Learned estimates of DFT results (not first-principles results).

[ML-HSE06] In3Al2F9 (R-3c): high-frequency dielectric constant = 2.95
[ML-r2SCAN] KBiTi2O6 (P-31c): high-frequency dielectric constant = 4.55